Estimated by a model fitted to DFT

ML-r2SCAN+rVV10 run on Pm-3m MgAg(110) on P-62m TaN(10-10) finished: work of separation W_sep = 2.71 J m⁻²
ML-r2SCAN+rVV10 run on MnGa(001) with a CrSb(10-10) overlayer finished: work of separation W_sep = 2.67 J m⁻²
ML-r2SCAN+rVV10 run on BaH2(100) with a HfH2(101) overlayer (remark: this method failed a lab check: work of separation) finished: work of separation W_sep = 1.21 J m⁻²
ML-r2SCAN+rVV10 run on ZnSnF6(01-12) with a hexagonal YSi2(10-11) overlayer (remark: this method failed a lab check: work of separation) finished: work of separation W_sep = 0.63 J m⁻²
ML-r2SCAN+rVV10 run on Mg2Sn(110) with a CsCl(110) overlayer finished: work of separation W_sep = 0.4 J m⁻²
ML-r2SCAN+rVV10 run on I41/amd Mo2N(100) on P63mc ZnS(0001)B (remark: this method failed a lab check: work of separation) finished: work of separation W_sep = 1.31 J m⁻²
ML-r2SCAN+rVV10 run on RhTe(10-10) with a CuAu(001) overlayer finished: work of separation W_sep = 1.93 J m⁻²
ML-r2SCAN+rVV10 run on Pm-3m LaPd3(100) on F-43m ZnS(100) (remark: this method failed a lab check: work of separation) finished: work of separation W_sep = 1.61 J m⁻²
ML-r2SCAN+rVV10 run on Cu2SiS3(010) with a Cr2AlC(0001) overlayer (remark: this method failed a lab check: work of separation) finished: work of separation W_sep = 3.1 J m⁻²
ML-r2SCAN+rVV10 run on Aem2 Ta3S2(010) on R-3m RbNdSe2(10-14) (remark: this method failed a lab check: work of separation) finished: work of separation W_sep = 0.39 J m⁻²
ML-r2SCAN+rVV10 run on CdAs2(110) with a Nb2O5(100) overlayer finished: work of separation W_sep = 0.76 J m⁻²
ML-r2SCAN+rVV10 run on Fd-3m LuIr2(111) on R-3c Ti2O3(11-20) finished: work of separation W_sep = 2.72 J m⁻²
ML-r2SCAN+rVV10 run on Fm-3m Ac(111) on P63/mmc Ta2AlC(0001) finished: work of separation W_sep = 3.02 J m⁻²
ML-r2SCAN+rVV10 run on MgNb2O6(100) with a Ti3AlN(111) overlayer (remark: this method failed a lab check: work of separation) finished: work of separation W_sep = 1.62 J m⁻²
ML-r2SCAN+rVV10 run on MgAg(110) with a NiSi2(111) overlayer finished: work of separation W_sep = 2.04 J m⁻²
ML-r2SCAN+rVV10 run on Th(100) with a Ru(10-11) overlayer finished: work of separation W_sep = 4.18 J m⁻²
ML-r2SCAN+rVV10 run on BaBiO3(111) with an Ir3Ge7(110) overlayer (remark: this method failed a lab check: work of separation) finished: work of separation W_sep = 2.14 J m⁻²
ML-r2SCAN+rVV10 run on BeTe(110) with a Co2FeAl(111) overlayer (remark: this method failed a lab check: work of separation) finished: work of separation W_sep = 1.77 J m⁻²
ML-r2SCAN+rVV10 run on I4/mmm TiGa3(101) on P6/mmm FeSn(10-10) finished: work of separation W_sep = 2.32 J m⁻²
ML-r2SCAN+rVV10 run on t-HfO2(100) with a HoHg(110) overlayer (remark: this method failed a lab check: work of separation) finished: work of separation W_sep = 2.39 J m⁻²
ML-r2SCAN+rVV10 run on Ca(100) with a Ni2Si(100) overlayer finished: work of separation W_sep = 2.6 J m⁻²
ML-r2SCAN+rVV10 run on β-Co(110) with a PdHg(101) overlayer finished: work of separation W_sep = 2.73 J m⁻²
ML-r2SCAN+rVV10 run on Sn(101) with an YB12(110) overlayer finished: work of separation W_sep = 1.78 J m⁻²
ML-r2SCAN+rVV10 run on Pt2Si(112) with a MoN(10-11) overlayer finished: work of separation W_sep = 2.69 J m⁻²
ML-r2SCAN+rVV10 run on P6/mmm MgB2(0001) on Fm-3m LuS(100) finished: work of separation W_sep = 3.41 J m⁻²
ML-r2SCAN+rVV10 run on NaI(110) with a MgF2(110) overlayer finished: work of separation W_sep = 0.75 J m⁻²
ML-r2SCAN+rVV10 run on Re(0001) with a NbAs(001) overlayer finished: work of separation W_sep = 4.94 J m⁻²
ML-r2SCAN+rVV10 run on Pm-3n Nb3Sn(110) on Fm-3m Rh(100) finished: work of separation W_sep = 5.58 J m⁻²
ML-r2SCAN+rVV10 run on P63/mcm Hf5Si3(0001) on F-43m GaAs(111)B (remark: this method failed a lab check: work of separation) finished: work of separation W_sep = 2.98 J m⁻²
ML-r2SCAN+rVV10 run on TiO2(110) [P42/mnm] with a Sn(110) overlayer (remark: this method failed a lab check: work of separation) finished: work of separation W_sep = 0.7 J m⁻²
ML-r2SCAN+rVV10 run on YCu5(10-10) with a LiPd(10-11) overlayer finished: work of separation W_sep = 2.39 J m⁻²
ML-r2SCAN+rVV10 run on HfB2(11-20) with a ZrAl3(001) overlayer finished: work of separation W_sep = 3.42 J m⁻²